Estimates, from a fitted model

# ML-estimated volume per atom [Å³ per atom]; ML-estimated bulk modulus [gigapascals]; ML-estimated Vickers hardness [GPa]
InN₀.₉₅O₀.₀₅ = 15.17 130 8
PIr6 = 13.94 340 7.3
Ba2 C1 Cl2 O2 (C2/m, no. 12) = 22.1 38 1.7
Al1 N3 S3 = 20.1 15 1.8
Ca1 Mn1 Na2 O8 V2 = 12.94 76 4.2
Ge2 Nd4 O7 S3 = 16.25 110 6.0
SmAl2Pd2 = 18.51 110 4.7
Ca4 Nb4 O15 Rb2 = 14.24 90 5.6
perovskite SmGaO₃ = 11.32 180 10
Ag1 Pr1 Sn1 = 25.0 66 2.5
Cr3 Cu2 Na2 O12 = 13.42 43 3.8
As2 Ca1 H2 O7 = 11.70 58 3.3
CsSmSiSe4 = 30.7 22 2.1
Ba3B1.6Sb0.4S6 = 25.7 34 2.2
Ba2GaInO4 = 17.62 79 4.7
ordered In₀.₅Ga₀.₅Sb₀.₅P₀.₅ = 26.5 65 4.7
As1 Bi3 O7 = 15.21 71 3.5
Cr1 F6 Na1 = 14.30 10 2.0
Ca1 Dy2 O4 = 13.98 120 7.0
As1 H3 K1 N1 O3 (P2₁/c, no. 14) = 12.59 22 1.2
H4W2S4Br5N6 = 19.43 13 1.0
Cs2 Li1 Se4 V1 = 33.4 16 1.2
Au1 F4 H3 O1 = 11.19 17 1.2
As3 F18 Tl1 = 14.67 13 1.3
In8 Pd1 S8 = 23.5 54 2.2
GaISO3 = 20.1 20 2.8
Al2 P1 = 18.69 74 4.2
Bi11 Mn1 Sr14 = 36.0 35 1.4
As1 Ge1 P1 = 20.3 39 2.7
Cs3RbLa2Cl10 = 35.8 17 0.65
B2 O6 Sr2 Zn1 = 11.68 90 6.0
Ba1 Mo2 Rb2 S8 = 28.3 18 1.3